Properties predicted by machine learning for real and hypothetical materials.

rhombohedral LiS2Sb (space group R-3c, no. 167)
functional: ML-r2SCAN+rVV10 shifted to the HSE06 gap
refractive index at long wavelengths: 3.29

monoclinic Ge2O12SeTe3 (space group Cm, no. 8)
functional: ML-r2SCAN+rVV10 shifted to the HSE06 gap
refractive index at long wavelengths: 2.01